Al₂BiMoAu₂ (Cmmm, No. 65) by ML-r2SCAN → bulk modulus 104 GPa
NaLa₃FeCu₄Ge₃ (P3m1, No. 156) by ML-r2SCAN → bulk modulus 62 GPa
C₈H₈Br₂CdN₂O₂ (P1̄, No. 2) by ML-r2SCAN+rVV10 → bulk modulus 16.2 GPa
La₃Ag₂Zn₃ (Cmcm, No. 63) by ML-r2SCAN → bulk modulus 54 GPa
Ba2SrZr3N6 (R-3m) by ML-r2SCAN → bulk modulus 143 GPa
Pa₃SnGe₄Au₃ (C2/m, No. 12) by ML-r2SCAN → bulk modulus 110 GPa
Zr₃Pt₂Se₂S₄ (R3, No. 146) by ML-r2SCAN+rVV10 → bulk modulus 86 GPa
MgMn₆Sn₆ (P6/mmm, No. 191) by ML-r2SCAN → bulk modulus 61 GPa
BaCaFe4P4 (P4/mmm) by ML-r2SCAN → bulk modulus 67 GPa
Na₃PdAs₃ (C2/m, No. 12) by ML-r2SCAN → bulk modulus 39.9 GPa
MnCuB (Pnma, No. 62) by ML-r2SCAN → bulk modulus 171 GPa
ZnMnP2O7 (P21/c) by ML-r2SCAN+U+rVV10 → bulk modulus 110 GPa